Machine-learning estimates, not calculations

Calculations on one Ca atom in place of a host In atom with the Ti-on-In substitution as its nearest neighbour in bixbyite In2O3 with ML-predicted HSE06 yield an energy lowering upon pairing, Ca_In(+1) + Ti_In(+1) → Ca_In–Ti_In(+2) of 0.08 eV.
With ML-HSE06, we obtain for yttrium on the zinc site next to a zirconium atom occupying a zinc site in wurtzite ZnO a stabilization energy of the pair in Y_Zn(+1) + Zr_Zn(+2) + e⁻ → Y_Zn–Zr_Zn(+2) of -0.53 eV.
Calculations on a complex of a Li interstitial and an O atom at an interstitial site in β-Ga2O3 in C2/m with estimated HSE06 yield an energy gain upon Li_i(+1) + O_i(-2) → Li_i–O_i(-1) of 1.68 eV.
Calculations on the Sc_Al-V_O pair in θ-Al2O3 in C2/m with ML-predicted HSE06 yield a binding energy of the pair in charge state -1 of 0.8 eV.
Calculations on a Ga_O substitution next to a Be_i interstitial in monoclinic ZrO2 in P21/c with estimated HSE06 yield a binding energy of the complex formed via Ga_O(-2) + Be_i(+2) → Ga_O–Be_i(0) of 1.79 eV.
With ML-predicted HSE06, we obtain for N substituting for Te next to a Cr atom at an interstitial site in zinc-blende CdTe in F-43m a binding energy with the Fermi level at the valence band's top of 1.05 eV.
Calculations on a complex of a single Hf atom replacing O and one Li atom in place of a host Hf atom at nearest-neighbour separation in polar orthorhombic HfO2 with ML-predicted HSE06 yield a binding energy of the pair in charge state -1 of 3.07 eV.
Calculations on the B_Ga-Ti_Ga complex in wurtzite GaN with ML-HSE06 yield a stabilization energy of the pair in B_Ga(0) + Ti_Ga(0) → B_Ga–Ti_Ga(0) of 0.15 eV.
Calculations on Sn in place of one Si atom beside Be in place of one Si atom in α-quartz SiO2 with ML-estimated HSE06 yield a binding energy with the Fermi level at the valence band's top of 0.65 eV.
Calculations on the 1NN complex of In at an interstitial site with one Be atom in an interstitial position in cubic InP in F-43m with ML-HSE06 yield an energy gain upon Be_i(0) + In_i(+1) → Be_i–In_i(+1) of 0.75 eV.
With surrogate HSE06, we obtain for a nearest-neighbor pair of an indium atom occupying a silicon site and carbon on the silicon site in sinoite (Si2N2O) a binding energy for all-neutral constituents of 1.1 eV.
With surrogate HSE06, we obtain for the Lu_Zn-O_S pair in zinc-blende ZnS a E_B (neutral) of 0.65 eV.
Calculations on Re at a Ga site paired with a P vacancy in zinc-blende GaP with surrogate HSE06 yield a neutral binding energy of 1.56 eV.
With ML-predicted HSE06, we obtain for the Se_N-Cr_i pair in beta-Si3N4 in P63/m a fixed-charge binding energy for Se_N(0) + Cr_i(0) → Se_N–Cr_i(0) of 1.24 eV.
With surrogate HSE06, we obtain for Cl substituting for Si and S at a site normally held by Si side by side in 4H-SiC in P63mc an equilibrium binding energy at mid-gap of 0.63 eV.
With ML-predicted HSE06, we obtain for the nearest-neighbour pair of Ca occupying one Ge site and the Al-on-Ge substitution in rutile GeO2 a complex binding energy for total charge +1 of 1.09 eV.
Calculations on P substituting for Hf adjacent to the O interstitial in HfZrO4 in Pc (an ordered alloy) with surrogate HSE06 yield a binding energy evaluated at the conduction band's bottom of 0.1 eV.
With surrogate HSE06, we obtain for interstitial Be paired with an O_i interstitial in cubic diamond (C) a binding energy evaluated at mid-gap of 1.48 eV.
Calculations on sulfur on the germanium site paired with a vacancy on the germanium site in zinc-blende SiGe in F-43m (an ordered alloy) with ML-HSE06 yield an association energy for S_Ge(+1) + v_Ge(-1) → S_Ge–v_Ge(0) of 1.75 eV.
With ML-HSE06, we obtain for the B_Zn-I_Se complex in zinc-blende ZnSe in F-43m an energy gain upon B_Zn(-1) + I_Se(+1) → B_Zn–I_Se(0) of 0.9 eV.
Calculations on a N interstitial beside a Pd atom occupying a Si site in diamond cubic Si in Fd-3m with ML-predicted HSE06 yield a binding energy (positive if they attract) (Fermi level at the conduction band's bottom) of 1.22 eV.
With ML-predicted HSE06, we obtain for Cl on O's site next to Li on Mg's site in MgO in Fm-3m a defect-pair binding energy for Cl_O(+1) + Li_Mg(-1) → Cl_O–Li_Mg(0) of 1 eV.
Calculations on a Hf atom occupying an Al site paired with an extra, interstitial Cu atom in rhombohedral LaAlO3 in R-3c with estimated HSE06 yield a E_B (neutral) of 1.24 eV.
Calculations on the Ge_Zr substitutional defect and one Al atom in place of a host Si atom on neighbouring sites in zircon-type ZrSiO4 with ML-predicted HSE06 yield a binding energy with pair and constituents neutral of 0.58 eV.